Crystal	Symmetry	Functional	Density of states at the Fermi level [per eV per atom]
trigonal Co2Pt2MgCa	P-3m1	ML-r²SCAN	0.419